Surrogate-model predictions

surrogate HSE06 predicts that the 1NN complex of the Mn_i defect with the C-on-Si substitution in β-Si3N4 (remark: shallow levels aren't counted) has a ε(+2/+1) above the valence band maximum of 1.46 eV.
ML-HSE06 gives the Se_O substitutional defect and the Si_Zr substitutional defect on neighbouring sites in monoclinic ZrO2 (remark: shallow levels aren't counted) a thermodynamic charge transition level (+6/+4) from the valence band of 0.28 eV.
ML-HSE06 predicts that the Ba_Hf-Na_Hf complex in monoclinic HfO2 (P21/c) (remark: shallow levels aren't counted) has a transition level above valence band (-1/-3) of 1.89 eV.
estimated HSE06 predicts that substitutional Cd on the In sublattice paired with substitutional Na on the In sublattice in InGaZnO4 (P2/m) (an ordered alloy) (remark: shallow levels aren't counted) has a +1/0 level relative to the VBM of 0.18 eV.
ML-estimated HSE06 gives one Co atom in an interstitial position paired with substitutional Bi on the Si site at nearest-neighbour distance in silicon (remark: shallow levels aren't counted) a thermodynamic charge transition level (+1/0) from the valence band of 0.83 eV.
ML-estimated HSE06 gives a Fe_Ga substitution next to an extra, interstitial Mn atom in wurtzite GaN (P63mc) (remark: shallow levels aren't counted) a +1/0 level relative to the VBM of 2.21 eV.
surrogate HSE06 gives C on O's site next to a vacancy of Y in cubic Y2O3 (Ia-3) (remark: shallow levels aren't counted) a transition level above valence band (+5/+3) of 1.56 eV.
ML-predicted HSE06 gives Zn on Mg's site next to interstitial Li in rock-salt MgO (remark: shallow levels aren't counted) a thermodynamic +2/+1 level above the valence band of 0.49 eV.